Estimated by a model fitted to DFT

## 4H-SiC, Sb on Si's site next to a vacancy of Si
ML-HSE06 results
binding energy with pair and constituents neutral: 2.6 eV

## θ-Al2O3, carbon atom occupying an aluminum site next to a Ga_O substitution
ML-predicted HSE06 results
remark: shallow levels aren't counted
CBM-referenced depth of ε(0/-2): 1.32 eV

## monoclinic HfO2, Mn atom occupying a Hf site next to interstitial Mn
ML-estimated HSE06 results
complex binding energy, Mn_Hf(-1) + Mn_i(+2) → Mn_Hf–Mn_i(+1): 1.92 eV

## wurtzite GaN, vacancy of Ga next to interstitial N
surrogate HSE06 results
remark: shallow levels aren't counted
ε(+1/0) above the valence band maximum: 1.08 eV

## wurtzite AlN, Mo replacing an Al atom beside substitutional Ga on the Al sublattice
surrogate HSE06 results
remark: shallow levels aren't counted
transition level above valence band (+3/+2): 0.97 eV

## β-Ga2O3 (C2/m), C_O substitution next to substitutional Fe on the Ga sublattice
ML-estimated HSE06 results
remark: shallow levels aren't counted
transition level below conduction band (+4/+3): 2.52 eV

## monoclinic ZrO2, vacancy-mediated Be_Zr (V_Zr partner) in charge state -6
ML-predicted r2SCAN results
activation energy for migration: 1.86 eV